A fitted model's guesses for known or invented materials (not simulated directly).

Formula & Symmetry & Case & Functional & Remark & Result \\
\hline
C8H7NO6 & P21/m & - & ML-HSE06 & - & estimated Eg 3.75 eV \\
Ba4Ti3Ge6Pb2O24 & Pc, monoclinic & - & ML-HSE06 & - & estimated Eg 4.61 eV \\
Al4Si2Ni3W4 & P4/nmm, tetragonal & - & ML-r²SCAN & - & B0 210 GPa \\
amorphous Bi19Sb18S38Mg25 & - & - & ML-r2SCAN with HSE06's shift & a learned potential made the glass; this method failed a lab check & estimated optical gap E_opt from Tauc extrapolation 1.30 eV \\
ZrC/CdTe(110) Schottky junction & - & - & ML-r²SCAN & - & interfacial energy 0.70 J m-2 \\
Ag2ZnSnTe2S2 & C2, monoclinic & (100) surface, from the bulk band edges & ML-r²SCAN & - & ionization energy 5.00 eV \\
Zr2WIn & Cmcm, orthorhombic & (010) surface & ML-r2SCAN+rVV10 & - & electron work function 4.52 eV \\
WTi3Se8 & P-6m2, hexagonal & - & ML-r2SCAN+rVV10 & - & E_f -1.07 eV per atom \\
InP–AlSb heterointerface grown on In0.4375Ga0.5625As(001) & - & - & ML-HSE06 with spin–orbit coupling & this method failed a lab check & VBO (InP − AlSb) -0.94 eV \\
La5CoAg2 & Pbam, orthorhombic & - & ML-r²SCAN & - & plasma energy 2.19 eV \\
MnAl2ReAs2O10 & P21, monoclinic & temperature: 300 K & ML-r2SCAN+U & - & lattice thermal conductivity κ_pure of isotopically pure material 4.8 W m-1 K-1 \\
MgAl12Si4O27 & P-3, trigonal & - & ML-r²SCAN & - & estimated Eg 6.60 eV \\
ML ZrSe2/Os(10-10) interface & - & - & ML-r2SCAN+rVV10 with HSE06 band edges & this method failed a lab check & φBn 0.43 eV \\
KNa5Ba3O6 & P21/m, monoclinic & (100) surface & ML-r2SCAN+rVV10 & - & surface energy per unit area 0.61 J m-2 \\
SrAl2GeO6 & C2/m & (10-1) surface, from the bulk band edges & ML-r²SCAN & - & ionization energy 7.27 eV \\
Ba3V2S8 & C2/c & at 300 K & ML-r2SCAN+rVV10 & - & lattice thermal conductivity κ_pure of isotopically pure material 0.72 W m-1 K-1 \\